# Properties predicted by machine learning for possibly hypothetical materials (not simulated directly)

Within ML-DFT-r2SCAN, Ba3RuP3 (barium ruthenium phosphide) (C2/m, no. 12) is found to have a product of resistivity and electron mean free path along the least favourable axis of 195 ×10⁻¹⁶ Ω m².

Er5Cu3C (erbium copper carbide) (P6_3/mcm, no. 193) was studied in ML-DFT-r2SCAN, where its product of resistivity and electron mean free path along the least favourable axis equals 36 ×10⁻¹⁶ Ω m².

Within ML-DFT-r2SCAN, Hf3Sc15Co8Ni4 intermetallic (Cc, no. 9) is found to have a product of resistivity and electron mean free path along the least favourable axis of 51 ×10⁻¹⁶ Ω m².

MgNb2Mn9 intermetallic (Pmma, no. 51) was studied in ML-DFT-r2SCAN, where its product of resistivity and electron mean free path along the least favourable axis equals 61 ×10⁻¹⁶ Ω m².